# Approximate values from a learned model for possibly hypothetical materials (not first-principles results)

compound & space group & functional & remark & predicted band gap [eV] \\
\hline
V2Si2O7 & P-31m & ML-HSE & - & 3.23 \\
Cs7BaTbSb7S16 & P1 & ML-HSE & 4f levels left out & 2.09 \\